Values estimated by a neural network for materials that may not exist.

With ML-r²SCAN, we obtain for barium hexafluorosilicate (space group P2_1) a band gap pressure coefficient of 131 meV/GPa.
Calculations on In2ZnP2Te (space group P-3m1) with ML-r²SCAN+rVV10 yield a band gap pressure coefficient of 76 meV/GPa.
With ML-r²SCAN, we obtain for Fe2Ca2OS2F2 (space group I4/mmm) a band gap pressure coefficient of -5 meV/GPa.
Calculations on ZrCo2NiO4 (space group Cm) with ML-r²SCAN+U yield a band gap pressure coefficient of 2 meV/GPa.
With ML-r²SCAN+rVV10, we obtain for C12H14CaO8 (space group P2_1/c) a band gap pressure coefficient of -87 meV/GPa.
With ML-r²SCAN+U, we obtain for CuBa5O6 (space group P2_1/c) a band gap pressure coefficient of -18 meV/GPa.
With ML-r²SCAN, we obtain for Cu2In2Ca4O9 (space group P-4n2) a band gap pressure coefficient of 0 meV/GPa.
With ML-r²SCAN, we obtain for Bi4Cu3Tb3 (space group I-43d) (remark: 4f levels left out) a band gap pressure coefficient of 4 meV/GPa.
Calculations on EuK4P2S8 (space group Ibam) with ML-r²SCAN+rVV10 yield a band gap pressure coefficient of -26 meV/GPa.
With ML-r²SCAN, we obtain for BaTaNbO6 (space group P3) a band gap pressure coefficient of -2 meV/GPa.
Calculations on GaAlSe3 (space group P6_1) with ML-r²SCAN+rVV10 yield a band gap pressure coefficient of 38 meV/GPa.
With ML-r²SCAN+rVV10, we obtain for ZrGeSe3Te (space group Cmc21) a band gap pressure coefficient of -85 meV/GPa.